triclinic C₁₂H₁₇N₃O₂ [P-1] / ML-r2SCAN+rVV10 / hole mass 9.4 m_e
BaSn4Bi2Pd4 [P-6m2] / ML-DFT-r2SCAN / plasma frequency 4.00 eV
RbHf2FeO6 [P-3m1] / ML-DFT-r2SCAN / electronic permittivity by r2SCAN 3.88
RuIrSb [F-43m] / ML-DFT-r2SCAN / predicted band gap 0.00 eV
trigonal Zr₈Al₄CN₃ [P-3m1] / ML-r2SCAN+rVV10 / shear modulus 104 GPa
Zn2BeSnS4 [I-42m], Zn vacancy / ML-DFT-HSE06 (remark: further charges may be stable) / transition level above valence band (0/-1) 0.20 eV
P21/m Ir4Si5(100) on F-43m BN(110) / ML-r2SCAN+rVV10 with HSE06 band edges (remark: this method failed a lab check) / electron barrier 2.79 eV
amorphous SiO2/HfO2 with an oxide layer of 75% La and 25% Li / ML-DFT-r2SCAN (remark: a learned potential made the glass; this method failed a lab check; the HfO2 is largely crystalline) / threshold shift -0.745 V